- Pb2ZrTiO6(100) [perovskite (110)]/ThNiSn(110) interface: ML-r2SCAN+rVV10 with HSE06 band edges valence offset (film less substrate) -2.6 eV
- Ag2BaS2(0001)/hexagonal MoS2(0001) interface: ML-r2SCAN+rVV10 with HSE06 band edges valence offset (film less substrate) 0.4 eV
- RbCl(100)/LaOS(201) interface: ML-r2SCAN+rVV10 with HSE06 band edges valence offset (film less substrate) -3.3 eV
- hexagonal CdS(10-10)/monoclinic Ga2O3(100) interface: ML-r2SCAN+rVV10 with HSE06 band edges valence offset (film less substrate) 1.8 eV
- PbBi2S4(001)/monoclinic HfZrO4(001) [ferroelectric hafnia (100)] interface: ML-r2SCAN+rVV10 with HSE06 band edges valence offset (film less substrate) 2.2 eV
- KNdTe2(10-14)/Si2N2O(110) interface: ML-r2SCAN+rVV10 with HSE06 band edges (remark: 4f levels left out) valence offset (film less substrate) 2.0 eV
- Fd-3m Ge(100) on P63/mmc Na3P(0001): ML-r2SCAN+rVV10 with HSE06 band edges valence offset (film less substrate) 1.1 eV
- I4/mmm Ca4Bi2O(001) on P63/mmc MoSe2(0001), fit 2: ML-r2SCAN+rVV10 with HSE06 band edges valence offset (film less substrate) 1.4 eV
- RbYS2(10-11)/tetragonal GeO2(110) interface: ML-r2SCAN+rVV10 with HSE06 band edges valence offset (film less substrate) 2.3 eV
- Cu2CdGeSe4(001)/Cu2O(110) interface: ML-r2SCAN+rVV10 with HSE06 band edges valence offset (film less substrate) -0.1 eV
- BaMg2As2(0001)/NaHoS2(0001) interface: ML-r2SCAN+rVV10 with HSE06 band edges (remark: 4f levels left out) valence offset (film less substrate) 1.7 eV
- PtP2(100)/NaBr(100) interface: ML-r2SCAN+rVV10 with HSE06 band edges valence offset (film less substrate) 1.5 eV
- TmOI(001)/tetragonal SnS2(110) interface: ML-r2SCAN+rVV10 with HSE06 band edges (remark: 4f levels left out) valence offset (film less substrate) 0.8 eV
- P-3m1 PtS2(0001) on P63/mmc LiO(0001): ML-r2SCAN+rVV10 with HSE06 band edges valence offset (film less substrate) 0.1 eV
- PrAlO3(10-14)/InAs(110) interface: ML-r2SCAN+rVV10 with HSE06 band edges (remark: 4f levels left out) valence offset (film less substrate) -3.2 eV
- Pnma YScO3(001) on I-42d CuGaSe2(101), fit 2: ML-r2SCAN+rVV10 with HSE06 band edges valence offset (film less substrate) -2.3 eV
- Al4CO4(010)/PrOCl(001) interface: ML-r2SCAN+rVV10 with HSE06 band edges (remark: 4f levels left out) valence offset (film less substrate) -0.1 eV
- BaO2(001)/AlAs(110) interface: ML-r2SCAN+rVV10 with HSE06 band edges valence offset (film less substrate) -0.8 eV
- P-3m1 La2O2S(0001) on P21 HfZrO4(001) [ferroelectric hafnia (100)]: ML-r2SCAN+rVV10 with HSE06 band edges valence offset (film less substrate) 1.2 eV
- NaScO2(0001)/BaCl2(001) interface: ML-r2SCAN+rVV10 with HSE06 band edges valence offset (film less substrate) 1.3 eV
- P63mc CdBr2(0001) [4H polytype] on P42/mnm SnO2(101): ML-r2SCAN+rVV10 with HSE06 band edges valence offset (film less substrate) 0.4 eV
- CaPtF6(01-12)/CaF2(110) interface: ML-r2SCAN+rVV10 with HSE06 band edges valence offset (film less substrate) 1.2 eV
- ZnSiO3(100)/Sb2Se3(101) interface: ML-r2SCAN+rVV10 with HSE06 band edges valence offset (film less substrate) -1.9 eV
- monoclinic Al2O3(100)/Ag3PS4(100) interface: ML-r2SCAN+rVV10 with HSE06 band edges valence offset (film less substrate) -1.9 eV